Estimates, from a fitted model

# ML-estimated thermal conductivity λ [W/(m K)]; ML-estimated Debye θ [K]
copper lead oxide (CuPbO₃), 3.78, 253
Ca₀.₁Mn₂.₉Al₂Bi₂ intermetallic, 2.90, 219
neodymium samarium telluride (Nd₁.₈₈Sm₀.₁₂Te) (No. 164), 4.12, 187
Ga2SiO5, 6.5, 603
NbC₀.₇₅N₀.₂₅, 52, 712
FeCo0.1Sn0.9B2O6, 6.9, 575
Sr3Pt2O7, 3.05, 346
Tl3AsTe3, 0.374, 98.0
manganese nickel palladium arsenide (MnNi₀.₂₅Pd₀.₇₅As), 6.4, 222
CaCoGe₂O₁₂Te₂, 2.88, 444
Cr2GeO4, 3.61, 496
TbOOsSe₂, 2.29, 218
zirconium iridium bismuth antimonide (Zr₁.₁₂Ir₀.₉₈Bi₀.₀₂₇Sb₀.₈₇₃), 7.8, 290
Cl6PbRb4, 0.473, 147
Tl₂TeO₂ (No. 36), 1.10, 134
K4TeSe5 (I4/m), 0.72, 178
potassium indium antimonide (K₃InSb₂), 1.01, 168
calcium neodymium aluminum oxide (CaNd₃Al₇O₁₆), 3.38, 639
calcium zinc antimonide (Ca₅Zn₂Sb₆), 1.32, 252
praseodymium cerium cobalt phosphide (Pr₀.₄₃Ce₀.₅₇Co₂P₂), 4.68, 441
LiAsO₂ (No. 14), 3.00, 344
DyCuBi intermetallic, 2.44, 231
ZnGeSb₂, 7.4, 259
Pr2O2CN2, 4.39, 291
YbFeP, 4.90, 313
BaSiP2, 4.03, 297
cadmium germanide (Cd₂Ge), 12.1, 231
lithium yttrium lutetium fluoride (LiY₀.₉₄Lu₀.₀₆F₄), 5.2, 421
SrCo0.7Ni1.3Sb2, 14.0, 229
BaZnSe2 (Pmc21), 0.97, 229
lithium yttrium indium fluoride (Li₂YInF₈), 2.31, 383
BaRuF6, 1.43, 276